About these data: all values are estimated by a machine-learned model of the named method and are neither calculated nor measured. Some random noise has been added.

In ML-predicted r2SCAN+rVV10, the relaxed work of separation (impurity left on the energetically preferred surface) associated with the Ir(111)/rutile-type OsO2(110) boundary decorated with 5.0e14 H atoms per square centimetre (remark: this method has passed no lab check, and failed one on pairs that react) is 1.5 J/m².
Question: For interstitial Ti at an interface site in the Zr5Ge3/SiGe(110) stack (remark: an idealized interface), what is the interface segregation energy (lowest-energy interface site minus semiconductor bulk site) in ML-predicted r2SCAN? Answer: about -1.86 eV.
The ML-predicted HSE06 functional places the trapping energy (energy released when the neutral cluster binds one more neutral interstitial) for the complex formed when the B interstitial joins a vacancy with one As on neighbouring lattice sites in Si (Fd-3m) at 6.5 eV.
The ML-predicted HSE06 number for the neutral-pair binding energy of Ge containing a substitutional Re atom and the C interstitial as nearest neighbours is 2.5 eV.
Using ML-predicted HSE06, we find that the neutral complex binding energy for Cl on the O sublattice and one C atom in an interstitial position side by side in HfSiO4 (I41/amd) is 2.8 eV.
